Approximate values from a learned model for possibly hypothetical materials (not calculations):

When a GdB$_2$ contact to diamond(111) is calculated with ML-r²SCAN, the interface energy per unit area is 2.91 J m-2.
When ZnGaSe$_2$ [Pmn2$_1$] is calculated with ML-r²SCAN, the electronic dielectric permittivity ε$_{el}$ (r2SCAN meta-GGA) is 7.13.
When Si$_{0.58}$Mg$_{0.42}$O$_{0.663}$N$_{0.612}$ glass is calculated with ML-r2SCAN+rVV10 (remark: a learned potential made the glass), the energy of formation is -2.06 eV/atom.
When V$_{12}$WSn$_3$ [Pmmm] is calculated with ML-r2SCAN, quasi-harmonic to first order, the average linear CTE at 300 K (r2SCAN) is 8.0 ppm/°C.